Neural-network predictions (not simulated directly):

Crystal, Space group, Method, Cohesive energy [eV/atom]
CsBC3IF9, P213, ML-DFT (r2SCAN), 4.40